Rough figures, taken from calculations and perturbed at random

baddeleyite (zirconium(IV) oxide), N-vacancy pair (N_O–v_O) / approximate HSE06 hybrid DFT (remark: N_O–v_O(+6) may not be converged) / binding energy (positive if they attract) (N_O(+4) + v_O(+2) → N_O–v_O(+6)): -0.46 eV
alpha-quartz silicon(IV) oxide, H-H pair (Hᵢ–Hᵢ) / approximate HSE06 hybrid DFT (remark: the host may rearrange around H_i–H_i(-2)) / binding energy (positive if they attract) (Fermi level at the conduction band's bottom): -0.52 eV
wurtzite gallium mononitride (P6₃mc), P-vacancy pair (P_N–v_Ga) / approximate HSE06 hybrid DFT (remark: P_N–v_Ga can rearrange into a lower defect) / binding energy (positive if they attract) (P_N(0) + v_Ga(-3) → P_N–v_Ga(-3)): 1.32 eV
β-carborundum, Al-B pair (Al_Si–B_C) / approximate HSE06 hybrid DFT / binding energy (positive if they attract) (Al_Si(-1) + B_C(-1) → Al_Si–B_C(-2)): -0.95 eV